ordered SrMg₁.₅Zn₁.₅TiP₄ [P1, #1] by ML-r2SCANh (remark: without LO-TO splitting) -> highest Γ-point phonon frequency 430 1/cm
La₂NiMnO₆ [R3c, #161] by ML-r2SCAN+U (remark: without LO-TO splitting) -> highest Γ-point phonon frequency 681 1/cm
Sc₂Te₃ [R3̄, #148] by ML-r2SCAN+rVV10 (remark: without LO-TO splitting) -> highest Γ-point phonon frequency 261 1/cm
K₆Ba₃Ni₄C₁₄ [Pccn, #56] by ML-DFT-r2SCAN (remark: without LO-TO splitting) -> highest Γ-point phonon frequency 1942 1/cm
NbSbO₅ [Cc, #9] by ML-r2SCANh (remark: without LO-TO splitting) -> highest Γ-point phonon frequency 921 1/cm
CaLa₂Si₃O₁₀ [P2₁/m, #11] by ML-PBE0 (remark: without LO-TO splitting) -> highest Γ-point phonon frequency 1080 1/cm
Ac₂Ir₂O₇ [Fd3̄m, #227] by ML-DFT-r2SCAN (remark: without LO-TO splitting) -> highest Γ-point phonon frequency 618 1/cm
ordered In₀.₁₂₅Ga₀.₈₇₅NbO₄ [Cm, #8] by ML-DFT-r2SCAN (remark: without LO-TO splitting) -> highest Γ-point phonon frequency 930 1/cm
CrNbO4 [R3m] by ML-r2SCAN+U (remark: without LO-TO splitting) -> highest Γ-point phonon frequency 842 1/cm
Sr₂CdZrSe₅ [Cmc2₁, #36] by ML-DFT-r2SCAN (remark: without LO-TO splitting) -> highest Γ-point phonon frequency 251 1/cm
Sc₂Te₂S [C2/c, #15] by ML-r2SCANh (remark: without LO-TO splitting) -> highest Γ-point phonon frequency 318 1/cm
Pr₆SbO₁₂ [P4/mmm, #123] by ML-DFT-r2SCAN (remark: without LO-TO splitting) -> highest Γ-point phonon frequency 639 1/cm
SnMoF₆ [P1̄, #2] by ML-r2SCAN+U (remark: without LO-TO splitting) -> highest Γ-point phonon frequency 580 1/cm
Pm₄HgS₂ [R3̄m, #166] by ML-r2SCAN+rVV10 (remark: without LO-TO splitting) -> highest Γ-point phonon frequency 248 1/cm
Sr3AlHO4 [I4/mcm] by ML-DFT-HSE06 (remark: without LO-TO splitting) -> highest Γ-point phonon frequency 1007 1/cm
Na6Al8Cu2SnO18 [P21] by ML-DFT-r2SCAN (remark: without LO-TO splitting) -> highest Γ-point phonon frequency 907 1/cm
K₂Mg₂ReH₈ [Pbam, #55] by ML-DFT-r2SCAN (remark: without LO-TO splitting) -> highest Γ-point phonon frequency 1931 1/cm
Cs₃KAs₂O₅ [Cm, #8] by ML-DFT-r2SCAN (remark: without LO-TO splitting) -> highest Γ-point phonon frequency 782 1/cm
Zr₂Ta₃Rh [P6₃/mmc, #194] by ML-DFT-r2SCAN (remark: without LO-TO splitting) -> highest Γ-point phonon frequency 242 1/cm
ScGaSiO₅ [Pnma, #62] by ML-DFT-r2SCAN (remark: without LO-TO splitting) -> highest Γ-point phonon frequency 1064 1/cm
Ba2MgAsSb [Cmc21] by ML-r2SCAN+rVV10 (remark: without LO-TO splitting) -> highest Γ-point phonon frequency 242 1/cm
WTeO [P3̄m1, #164] by ML-r2SCAN+rVV10 (remark: without LO-TO splitting) -> highest Γ-point phonon frequency 582 1/cm
Eu₃Al₂P₄ [C2/c, #15] by ML-DFT-r2SCAN (remark: without LO-TO splitting) -> highest Γ-point phonon frequency 428 1/cm
Mg₂Nb₂O₇ [P1̄, #2] by ML-DFT-r2SCAN (remark: without LO-TO splitting) -> highest Γ-point phonon frequency 903 1/cm